Please note that all values here are machine-learned estimates of the indicated method's results, not actual calculations or measurements. Some random noise has been added.

At the ML-estimated r²SCAN+rVV10 level, the relaxed separation work (lower of the values for leaving the impurity on the film or on the substrate) for the Al3Sc (111)-on-Ti-terminated TiB2 (0001) interface carrying Cl impurities at 1.2e15 cm⁻² (remark: this method has passed no lab check, and failed one on pairs that react) is 0.6 J/m^2.
We consider the Au (001)/IrO2 (110) boundary decorated with C impurities at 3.8e14 cm⁻² (remark: not checked against measurements), for which the ML-estimated r²SCAN impurity-modified work of separation is 1.04 J/m^2.
For the relaxed interfacial work of separation of an overlayer of Ba (110) on LaB6 (111) with a sheet density of 2.0e14 C atoms per cm² at the buried interface (remark: this method has passed no lab check, and failed one on pairs that react), ML-estimated r²SCAN+rVV10 yields 1.6 J/m^2.
The predicted relaxed film-substrate work of separation for In (101) bonded to LaGaO3 (120) with 2.7 atoms of O per square nanometre in between (remark: this method failed a lab check: a work of adhesion's change between two substrates), using ML-estimated r²SCAN+rVV10, is 1.1 J/m^2.
Here the relaxed work of adhesion for the Sb (0001)-on-B-terminated ZrB2 (0001) interface carrying 6.7 N atoms per square nanometre (remark: this method has passed no lab check, and failed one on pairs that react) is given by ML-estimated r²SCAN+rVV10 as 0.3 J/m^2.
[ML-estimated r²SCAN+rVV10] The relaxed interfacial work of separation for Mo (110) on Na2O (111) with 1.2e15 O atoms per square centimetre trapped beneath the film (remark: this method failed a lab check: a work of adhesion's change between two substrates) is about 0.88 J/m^2.
System: the Hf (0001)/Ta2C (01-11) interface with F at a coverage of 0.42 ML (remark: this method has passed no lab check, and failed one on pairs that react); functional: ML-estimated r²SCAN+rVV10; relaxed adhesion energy (work per area to split the interface, minimized over which surface keeps the impurity): about 2.21 J/m^2.
Q: What is the ML-estimated r²SCAN+rVV10 separation energy per unit area (after relaxation, impurity kept on the side that minimizes the energy) for an overlayer of Ta (110) on AlN (11-20) with 3.1 atoms of Al per square nanometre at the buried interface (remark: this method failed its lab check)? A: about 2.6 J/m^2.
Evaluating the separation energy per unit area (after relaxation, impurity kept on the side that minimizes the energy) for MoSi2 (001) coated with NiAl (110), with N at a coverage of 0.30 ML at the boundary (remark: this method has passed no lab check, and failed one on pairs that react) with ML-estimated r²SCAN+rVV10 gives about 2.6 J/m^2.
In ML-estimated r²SCAN, the interfacial work of separation (both surfaces relaxed, impurity retained by the one that binds it more strongly) associated with Y (0001) deposited over 4.5e14 atoms/cm² of B on YF3 (010) (remark: not checked against measurements) is about 0.9 J/m^2.
Using ML-estimated r²SCAN+rVV10, we find that the relaxed adhesion energy (work per area to split the interface, minimized over which surface keeps the impurity) for MgF2 (110) covered first with 11.4 atoms of S per square nanometre and then with NiAl (110) (remark: this method failed a lab check: a work of adhesion's change between two substrates) is about 0.6 J/m^2.
The ML-estimated r²SCAN+rVV10 value of the relaxed separation energy per unit area for an overlayer of Ag (111) on Ta-terminated ε-TaN-type TaN (0001) with 5.4 atoms of S per square nanometre at the buried interface (remark: this method has passed no lab check, and failed one on pairs that react) is 0.8 J/m^2.
ML-estimated r²SCAN puts the relaxed work of adhesion for an overlayer of Sb (0001) on corundum-type Al2O3 (0001) with F at 9.5 atoms per nm² at the buried interface (remark: not checked against measurements) at 1.0 J/m^2.
For a system consisting of the Mo (110)/polar orthorhombic hafnia-type HfO2 (100) boundary decorated with 9.9 atoms/nm² of Mn (remark: not checked against measurements), the ML-estimated r²SCAN separation energy per unit area (after relaxation, impurity kept on the side that minimizes the energy) is about 1.7 J/m^2.
Within the ML-estimated r²SCAN+rVV10 approximation, the relaxed separation energy per unit area for the Bi (0001)/W-terminated W2B (001) interface with 7.3e14 O atoms per square centimetre (remark: this method has passed no lab check, and failed one on pairs that react) takes the value about 1.0 J/m^2.
